Properties predicted by machine learning for materials that may not exist (not simulated directly)

[ML-r2SCAN+rVV10 with HSE06 band edges] Ir2Si(010) deposited on hexagonal GaN(11-20) (remark: this method failed a lab check): electron barrier = 1.1 eV
[ML-DFT-r2SCAN] glassy Ge–Sb–Se (9 at.% Ge, 30 at.% Sb and 61 at.% Se) (remark: a learned potential made the glass): static dielectric constant = 20
[ML-DFT-r2SCAN] In in P6/mmm, dilute Pt solute: heat of solution from its element = -0.6 eV
[ML-r2SCAN with HSE06 band edges] AIS in No. 122, Sn-for-In substitution (remark: further charges may be stable): transition level above valence band (0/-1) = 1.6 eV
[ML-DFT-r2SCAN] C12H15N7O2 in No. 11: shear modulus = 6 GPa
[ML-DFT-r2SCAN] La16Zn3Co2Pd in P-31m: predicted band gap = 0.0 eV
[ML-DFT-r2SCAN] AuSnTe in No. 14, (100) surface plane: surface energy = 0.2 J/m2
[ML-r2SCAN+rVV10] WSi2(110) covered by Pt(001) (remark: this method failed a lab check): work of separation = 5.0 J/m²
[ML-DFT-r2SCAN] Ga2SbP in No. 122, single Sb ↔ Ga site swap, charge: 0: energy to exchange two nearby atoms = 2.5 eV
[ML-DFT-r2SCAN] FeAg6Ga5 in No. 65, single Ga ↔ Fe site swap, charge: 0: energy to exchange two nearby atoms = 0.2 eV
[ML-r2SCAN+rVV10] MnAl(201)/BeS(110) interface, lattice match 2 (remark: this method failed a lab check): work of separation = 0.9 J/m²
[ML-r2SCAN+rVV10 with HSE06 band edges] LiCl(110) covered by Ag(111): electron barrier = 3.9 eV
[ML-r2SCAN+rVV10] strontium thiogallate in No. 200, (210) surface plane, from the bulk band edges: ionization energy = 6.4 eV
[ML-DFT-r2SCAN] amorphous Ta56Co16B16P12 (remark: a learned potential made the glass): formation energy = -0.3 eV/atom
[ML-DFT-HSE06] SmAsTe in Pnma (remark: 4f levels left out): predicted band gap = 0.3 eV
[ML-r2SCAN+rVV10] Tl2PdAs4Se8 in No. 15: predicted band gap = 0.9 eV
[ML-DFT-HSE06] Cu2CdSnSe2S2 in No. 42, Sb-for-Sn substitution (remark: further charges may be stable): transition level above valence band (+1/0) = 0.7 eV
[ML-r2SCAN+rVV10] NaTe2 in No. 15, at 300 K: isotopically pure lattice thermal conductivity = 0.7 W/(m K)
[ML-r2SCAN+rVV10 with HSE06 band edges] Cu2HgSiTe2Se2 in No. 5, As-for-Si substitution (remark: further charges may be stable): transition level above valence band (+1/0) = 0.6 eV
[ML-DFT-r2SCAN] TaRuW3 in No. 146, (0001) surface plane: work function = 4.3 eV
[ML-DFT-r2SCAN] amorphous SiO2/HfO2 with a mixed-oxide dipole layer (75% Cs, 25% Li) (remark: a learned potential made the glass; this method failed a lab check; the HfO2 is largely crystalline): threshold shift = -2.05 V
[ML-DFT-HSE06] B17H14FN3O4 in No. 186: predicted band gap = 4.5 eV
[ML-DFT-r2SCAN] ScV2N3 in P-3m1, (01-13) surface: work function = 3.1 eV
[ML-DFT-r2SCAN] glassy Y0.44Al0.44Si0.12Ox (remark: a learned potential made the glass): predicted gap with tail states = 4.3 eV